# Predictions of a model fitted to DFT (not simulated directly)

crystal	space group	system	method	remark	result
K2(NO2)Br	Pbca	-	ML-HSE06	-	predicted band gap 4.6 eV
TbPO4	I41/amd	point defect N_O	ML-r2SCAN with HSE06 band edges	further charges may be stable; 4f levels left out	(0/-1) charge transition level above the VBM 2.9 eV